Surrogate-model predictions for real and hypothetical materials

Within ML-r2SCAN, the (20-1) surface of CsBe2InF8 (C2/m) (from the bulk band edges) is found to have an EA of 3.43 eV.

Rb5NpCl8 (Cmmm) was studied in ML-r2SCAN+U+rVV10, where its me* (DOS) equals 17.4 m_e.

Sc2ZnAl3 (Fmmm) was studied in ML-r2SCAN, where its LSPR quality factor −ε′/ε″ (λ = 633 nm) equals 0.06.

K4Rb2Mg3Br3F9 (Immm) was studied in ML-r2SCAN+rVV10 shifted to the HSE06 gap, where its Abbe coefficient equals 58.6.